Surrogate-model predictions

| Formula | Symmetry | System | Theory | Result |
|---|---|---|---|---|
| polar orthorhombic HfO2 | - | Lu_Hf-Sr_Hf complex | surrogate HSE06 | equilibrium binding energy at the conduction band's bottom -0.3 eV |
| bixbyite In2O3 | - | Fe occupying one In site and Si on the O sublattice on neighbouring sites | ML-HSE06 | complex binding energy, Fe_In(0) + Si_O(+3) → Fe_In–Si_O(+3) 2.35 eV |
| diamond-cubic Ge | Fd-3m | nearest-neighbor pair of a Na atom at an interstitial site and B replacing a Ge atom | ML-estimated HSE06 | binding energy (positive if they attract) (between neutral defects) 1.01 eV |
| zinc-blende SiGe | - | Pd_Si-K_i pair, an ordered alloy | ML-HSE06 | binding energy (positive if they attract) (Fermi level at mid-gap) 0.52 eV |
| diamond | - | Cr_i interstitial beside Si replacing a C atom | ML-HSE06 | binding energy associated with Si_C(0) + Cr_i(+1) → Si_C–Cr_i(+1) 0.35 eV |
| Si-I | - | B substituting for Si next to a Cl interstitial | surrogate HSE06 | Fermi-level-dependent binding energy at mid-gap 0.77 eV |
| wurtzite GaN | - | Ga vacancy and Hf at a site normally held by Ga side by side | surrogate HSE06 | energy released by the reaction Hf_Ga(+1) + v_Ga(-1) → Hf_Ga–v_Ga(0) 1.04 eV |
| 4H-SiC | - | O on the C site beside F on the Si site | ML-estimated HSE06 | binding energy of the complex formed via F_Si(-2) + O_C(0) → F_Si–O_C(-2) 4.42 eV |
| α-quartz SiO2 | - | Sc substituting for Si directly beside the Hf-on-Si substitution | ML-HSE06 | complex binding energy for total charge 0 0.34 eV |
| θ-Al2O3 | - | Mg_Al substitutional defect as a nearest neighbour of an interstitial C atom | surrogate HSE06 | pair binding energy for a Fermi level at the valence band's top 1.43 eV |
| monoclinic ZrO2 | - | N_O-Zn_Zr pair | ML-HSE06 | reaction energy gain for N_O(+4) + Zn_Zr(-1) → N_O–Zn_Zr(+3) 3.43 eV |
| 2H-WSe2 | P63/mmc | complex of Al at a site normally held by W and the W vacancy at nearest-neighbour separation | ML-HSE06 | energy lowering upon pairing, Al_W(-2) + v_W(-1) → Al_W–v_W(-3) 0.54 eV |
| h-BN | P63/mmc | substitutional fluorine on the nitrogen sublattice beside boron in place of one nitrogen atom | estimated HSE06 | binding energy with pair and constituents neutral 2.7 eV |
| zinc-blende GaAs | - | Cu substituting for Ga adjacent to one Na atom in an interstitial position | ML-HSE06 | binding energy (positive if they attract) (Cu_Ga(-2) + Na_i(+1) → Cu_Ga–Na_i(-1)) 0.85 eV |
| tetragonal SrTiO3 | - | nearest-neighbor pair of Zr substituting for Ti and B at a Sr site | ML-estimated HSE06 | binding energy (positive if they attract) (Fermi level at the host's own trapped hole's level) 0.16 eV |
| In0.5Ga0.5As, with In and Ga in alternate (001) planes (the real alloy is mostly random) | - | Ti_In-V_Ga pair | surrogate HSE06 | binding energy of the pair in charge state -2 0.89 eV |
| cuprite Cu2O | - | carbon on the oxygen site paired with tungsten in place of one copper atom | estimated HSE06 | Fermi-level-dependent binding energy at the valence band's top 0.69 eV |